Machine-learning estimates, not calculations

Q: What does ML-estimated HSE06 hybrid DFT give for the Cu-In pair (Cu_{Si}–In_{Si}) in sinoite (Si2N2O) (remark: shallow levels aren't counted)?
A: The trap level Et − Ev (0/-) is 1.06 eV.

Task: estimate the ML-predicted HSE06 hybrid DFT result for the N-C pair (N_{O}–C_{i}) in rutile TiO2 (P42/mnm) (remark: shallow levels aren't counted).
Answer: trap level Et − Ev (-/2-) 3.28 eV

Task: estimate the ML-predicted HSE06 hybrid DFT result for the Be-Ta pair (Be_{Si}–Ta_{Si}) in 4H-SiC (remark: shallow levels aren't counted).
Answer: trap level Et − Ev (0/-) 0.59 eV

Task: estimate the surrogate HSE06 hybrid DFT result for the Be-Nb pair (Be_{Ga}–Nb_{Ga}) in monoclinic Ga2O3 (remark: shallow levels aren't counted).
Answer: trap level Et − Ev (+/0) 3.28 eV